Note: every value here is a machine-learned estimate of the named method's result; none was calculated or measured. Some random noise has been added.

The estimated HSE06 result for the pair dissociation energy (energy needed to split the neutral pair into isolated neutral defects) of F at an interstitial site in the first coordination shell of an extra Fe atom between lattice sites in TiO2 (I41/amd) is 3.17 eV.
The estimated r2SCAN functional places the energy of segregation (dopant at the optimal interface site minus dopant in the semiconductor) for one In atom in place of a host Si atom at the junction of Ca and Si(001) (remark: an idealized interface) at -1.6 eV.
The pairwise binding energy obtained with estimated HSE06 for substitutional Y on the Ge site immediately neighbouring Na at a site normally held by Ge in SiGe (remark: all defects neutral) is 3.3 eV.
Our estimated HSE06 estimate of the defect binding energy (pair and separate parts all uncharged, positive means bound) for a complex of Cr occupying one Ge site and the Zn-on-Si substitution at nearest-neighbour separation in SiGe (F-43m) is 0.27 eV.
Estimated r2SCAN interfacial work of separation for a layer of Ag(111) on a substrate of SiO2(101) (α-cristobalite structure) with C at a dose of 7.3e14 cm^-2 sandwiched between them (remark: not checked against measurements): about 0.1 J/m2.
Based on estimated r2SCAN, the work of separation for an interface holding a sheet density of 7.3e14 O atoms per cm² between Co(0001) and Al-ended 211 MAX-type Ti2AlN(0001) (remark: not checked against measurements) is estimated at 2.4 J/m2.
With the estimated r2SCAN functional, the relaxed adhesion energy (work per area to split the interface, minimized over which surface keeps the impurity) for an overlayer of Ag(111) on HfSi(111) (FeB structure) with Cl at a coverage of 0.92 ML at the buried interface (remark: not checked against measurements) works out to 0.2 J/m2.
In estimated r2SCAN, the segregation energy per atom (most stable interface position minus a position inside the semiconductor) associated with a single Co interstitial at the plane of contact between ZrC and Si(110) (remark: an idealized interface) is about -2.0 eV.
Estimated HSE06 | the first-neighbour pair formed by an extra Ru atom between lattice sites and an interstitial Sc atom in AlN (remark: all defects neutral) | pairwise binding energy | 1.0 eV
Turning to the vacancy-dopant cluster SeS3V in Ge, the estimated HSE06 overall cluster binding energy (all species neutral, positive when more stable than the fully separated parts) amounts to about 8.4 eV.
The estimated r2SCAN+rVV10 relaxed work of separation (cost per unit area of detaching the film, with the impurity on the more favourable face) for Sb(0001) deposited over 9.8e14 atoms/cm² of Mn on cubic perovskite-type KMgF3(110) (remark: this method failed a lab check: a work of adhesion's change between two substrates) is about 0.3 J/m2.
The short answer is that the estimated HSE06 pair binding energy (energy of the isolated neutral defects minus that of the neutral pair) for the 1NN complex of the Bi_Si substitutional defect with N at a site normally held by O in α-quartz SiO2 is about 5.3 eV.
